Estimated by a model fitted to DFT

hexagonal Pd2Si(11-21)/hexagonal Tb(10-10); ML-predicted r2SCAN+rVV10; interface separation energy: 3.25 J/m2
orthorhombic Ir3Si4(100)/cubic YPt3(100); ML-predicted r2SCAN+rVV10; interface separation energy: 4.59 J/m2
hexagonal Ta4AlC3(0001)/cubic Cu3Au(110); ML-predicted r2SCAN+rVV10; interface separation energy: 3.79 J/m2
cubic CoAl(110)/cubic SnF3(100); ML-predicted r2SCAN+rVV10 (remark: this method failed a lab check: work of separation); interface separation energy: 0.65 J/m2